Estimates for ideal, clean interfaces

Crystal & Method & Ideal work of separation (W$_{sep}$) [J/m²] \\
\hline
film of body-centered cubic W(111) on WSi$_{2}$(001) & ML-estimated r2SCAN+rVV10 & 4.8 \\
film of SnTe(110) on MgF$_{2}$(110) & ML-estimated r2SCAN+rVV10 & 0.4 \\
film of TbAs(100) on Ta(111) & ML-estimated r2SCAN+rVV10 & 2.5 \\
film of TiSi(001) on Fe$_{4}$N(110) & ML-estimated r2SCAN+rVV10 & 3.5 \\
film of Sn(101) on Ag$_{3}$Sn(021) & ML-estimated r2SCAN+rVV10 & 1.3 \\
film of AlGaAs$_{2}$(100) [zincblende (110)] on trigonal Si$_{3}$N$_{4}$(10-10) & ML-estimated r2SCAN+rVV10 & 1.8 \\
film of TaIr$_{3}$(100) on TiC(100) & ML-estimated r2SCAN+rVV10 & 4.1 \\
film of Pd$_{3}$S(001) on Ni$_{3}$N(10-11) & ML-estimated r2SCAN+rVV10 & 3.2 \\
Pn-3m Cu2O(111) on Fm-3m CoO(100) & ML-estimated r2SCAN+rVV10 & 1.3 \\
C2/m Ni3Sn4(20-1) on Cmcm Fe3Al2Si4(001) & ML-estimated r2SCAN+rVV10 & 2.8 \\
Fm-3m Ir2P(110) on Fm-3m LaSe(100) & ML-estimated r2SCAN+rVV10 & 2.3 \\
film of Ru$_{2}$B$_{3}$(10-11) on Er(10-10) & ML-estimated r2SCAN+rVV10 & 4.2 \\